To the reader: each result here is what a machine-learned model estimates the named functional would give, not a calculation or measurement. Some random noise has been added.

The table lists the surrogate r2SCAN interface segregation energy (lowest-energy interface site minus semiconductor bulk site) for the In-on-Si substitution where BaGe meets Si(111) (remark: an idealized interface) as -1.2 eV.
The surrogate r2SCAN functional places the segregation energy (best interface site versus semiconductor bulk, negative values favour pile-up) for the Bi-on-Si substitution at the interface of HfRu on Si(110) (remark: an idealized interface) at -1.61 eV.
The surrogate r2SCAN functional places the segregation energy per atom (most stable interface position minus a position inside the semiconductor) for the Lu₅Si₃ (relaxed from COD 7222809)/Ge(100) interface with Mn at an interstitial site (remark: an idealized interface) at about -2.97 eV.
The surrogate r2SCAN value of the interfacial segregation energy for interstitial Fe at the junction of Ag₃Sn and Si(100) (remark: an idealized interface) is -1.1 eV.
